Task: estimate the ML-r2SCAN+rVV10 result for amorphous 43.8Al2O3·43.8SiO2·12.5La2O3 (remark: a learned potential made the glass).
Answer: mean bond length 1.94 Å

Q: What does ML-r2SCAN+rVV10 give for amorphous 50.4Nb2O5·39.1GeO2·10.5TiO2 (remark: a learned potential made the glass)?
A: The mean bond length is 1.90 Å.

Task: estimate the ML-r2SCAN+rVV10 result for amorphous Si73Y20B7 oxide (remark: a learned potential made the glass).
Answer: mean bond length 1.80 Å

Q: What does ML-r2SCAN+rVV10 give for amorphous Mg70W11Si19 (remark: a learned potential made the glass)?
A: The mean bond length is 3.09 Å.

Task: estimate the ML-r2SCAN+rVV10 result for amorphous (WO3)0.87(In2O3)0.13 (remark: a learned potential made the glass).
Answer: mean bond length 1.92 Å

Task: estimate the ML-r2SCAN+rVV10 result for amorphous La22Ge36Sb21Se21 (remark: a learned potential made the glass).
Answer: mean bond length 2.75 Å

Q: What does ML-r2SCAN+rVV10 give for amorphous Si0.72Ca0.28O1.188N0.355 (remark: a learned potential made the glass)?
A: The mean bond length is 1.94 Å.

Task: estimate the ML-r2SCAN+rVV10 result for amorphous 67.4SiO2·27.4ZrO2·5.3B2O3 (remark: a learned potential made the glass).
Answer: mean bond length 1.75 Å

Task: estimate the ML-r2SCAN+rVV10 result for amorphous Ge15Se73Te12 (remark: a learned potential made the glass).
Answer: mean bond length 2.42 Å

Task: estimate the ML-r2SCAN+rVV10 result for amorphous Ti4Si76Se17Te3 (remark: a learned potential made the glass).
Answer: mean bond length 2.38 Å

Q: What does ML-r2SCAN+rVV10 give for amorphous C52Ti21B8Ni19 at 2.709 g/cm³ (remark: a learned potential made the glass)?
A: The mean bond length is 1.86 Å.

Q: What does ML-r2SCAN+rVV10 give for amorphous 54SnO2·25ZrO2·21WO3 (remark: a learned potential made the glass)?
A: The mean bond length is 2.05 Å.

Q: What does ML-r2SCAN+rVV10 give for amorphous 73.3SiO2·11.1Al2O3·15.6ZnO (remark: a learned potential made the glass)?
A: The mean bond length is 1.70 Å.

Q: What does ML-r2SCAN+rVV10 give for amorphous 42.9In2O3·38.6SiO2·18.6ZnO (remark: a learned potential made the glass)?
A: The mean bond length is 2.02 Å.

Q: What does ML-r2SCAN+rVV10 give for amorphous Si61Al24Ca15 oxide (remark: a learned potential made the glass)?
A: The mean bond length is 1.83 Å.

Task: estimate the ML-r2SCAN+rVV10 result for amorphous 63WO3·32SiO2·5ZrO2 (remark: a learned potential made the glass).
Answer: mean bond length 1.80 Å

Q: What does ML-r2SCAN+rVV10 give for amorphous Al0.62Lu0.29Si0.09O0.709N0.557 (remark: a learned potential made the glass)?
A: The mean bond length is 1.99 Å.

Q: What does ML-r2SCAN+rVV10 give for amorphous Si92Zr8 oxynitride with 55% N (remark: a learned potential made the glass)?
A: The mean bond length is 1.75 Å.

Task: estimate the ML-r2SCAN+rVV10 result for amorphous W45Nb34Ge21 oxide (remark: a learned potential made the glass).
Answer: mean bond length 1.87 Å

Task: estimate the ML-r2SCAN+rVV10 result for amorphous S75B25 oxynitride with 73% N (remark: a learned potential made the glass).
Answer: mean bond length 1.73 Å

Task: estimate the ML-DFT-r2SCAN result for amorphous Fe65Co27Y5Al3 (remark: a learned potential made the glass).
Answer: mean bond length 2.62 Å

Task: estimate the ML-DFT-r2SCAN result for amorphous Fe71Co15Ta14 (remark: a learned potential made the glass).
Answer: mean bond length 2.63 Å

Q: What does ML-r2SCAN+rVV10 give for amorphous Ge13Se49In38 (remark: a learned potential made the glass)?
A: The mean bond length is 2.65 Å.

Q: What does ML-r2SCAN+rVV10 give for amorphous Y37W34B29 oxide (remark: a learned potential made the glass)?
A: The mean bond length is 1.99 Å.